PbZn2Y2 (#136), zinc–lead anti-site defect pair, charge: 0; ML-r2SCAN; formation energy of a close antisite pair 1.01 eV
La4As8S3O (#63); ML-r²SCAN+rVV10; G-modulus 35.6 GPa
KTi9AlSn2Bi4 (P-6m2); ML-r²SCAN+rVV10; E_form -0.34 eV/atom
ScInSeS (R-3m); ML-r2SCAN; average LTC at 300 K excluding isotope scattering, from r2SCAN Boltzmann transport calculations 0.99 W/mK
a-SiO2/a-HfO2 heterostructure with a ternary oxide interlayer of 75 cation% Tm and 25 cation% Y; ML-r2SCAN (remark: a learned potential made the glass; this method failed a lab check; the HfO2 is largely crystalline); ΔVth -0.280 V
Ca12Ni3SbP3Au5 (#186); ML-r2SCAN; bulk modulus B 53 GPa
Ga4In6Cr5Te30 (#115); ML-HSE06; predicted band gap Eg 0.24 eV
Li3Pt4Si (#25); ML-r2SCAN; ωp 5.42 eV
AcCdIO6 (P312), at 300 K; ML-r2SCAN; lattice thermal conductivity κl in the absence of isotopic disorder 4.2 W/mK
CuYO3 (#62), at a temperature of 300 K; ML-r2SCAN; lattice thermal conductivity κl in the absence of isotopic disorder 9.7 W/mK
amorphous silicon-boron-nitrogen (37 at.% Si, 39 at.% B and 24 at.% N, density 2.340 g/cm³); ML-r²SCAN+rVV10 (remark: a learned potential made the glass); E_form -0.22 eV/atom
RhRuBr6 (R-3); ML-r2SCAN; average electron effective mass 5.5 m0